Properties predicted by machine learning for materials that may not exist (not calculations):

yttrium tantalum niobium nitride Y3Ta2NbN4 (I4mm), (110) surface plane; ML-DFT (PBEsol); surface energy σ: 1.68 J/m^2